At the ML-r²SCAN level, CaSb on amorphous Al2O3 (remark: a learned potential made the glass) shows an unrelaxed work of separation of 1.63 J/m2. At the ML-r²SCANh level, ZnBe2Te3 in Cc (remark: without LO-TO splitting) shows a highest phonon wavenumber at q = 0 (without LO–TO splitting) of 482 1/cm. According to ML-r²SCAN+rVV10, the AgGaP₂Se₆ bilayer (remark: this method failed a lab check) has a W_sep of 0.266 J/m2. At the ML model of a calculation of effective masses (r²SCAN on HSE06's structure, without spin-orbit coupling) level, CaN₆ in P6₃/mcm shows an average effective mass of holes of 2.94 m_e. According to ML-HSE06 with spin–orbit coupling, the Si₀.₀₉₃₇₅Ge₀.₈₄₃₇₅Sn₀.₀₆₂₅/Si₀.₃₁₂₅Ge₀.₅₆₂₅Sn₀.₁₂₅ heterojunction on Si(001) (remark: this method failed a lab check) has a valence band offset Ev(Si₀.₀₉₃₇₅Ge₀.₈₄₃₇₅Sn₀.₀₆₂₅) − Ev(Si₀.₃₁₂₅Ge₀.₅₆₂₅Sn₀.₁₂₅) of 0.08 eV. According to ML-r²SCAN+rVV10, bilayer Ta3GeTe6 (remark: this method failed a lab check) has a W_sep of 0.364 J/m2. At the ML-HSE level, the (133) Pt₃Cs₂Se₄ surface in Fmmm (from the bulk band edges) shows an ionization potential of 4.75 eV. At the ML-r²SCAN level, CrBi₁₄O₂₄ in P1 (temperature: 300) shows a lattice contribution to the thermal conductivity at 300 K (directional average, single isotope per element, r2SCAN + BTE) of 0.68 W/m·K.